ML-HSE06 gives Mg2NbAlIrOsN (#11) a ΔEf of -0.69 eV atom⁻¹.
ML-r²SCANh predicts that Li3Cd2SiAs (P-4m2) has a ΔEf of -0.40 eV atom⁻¹.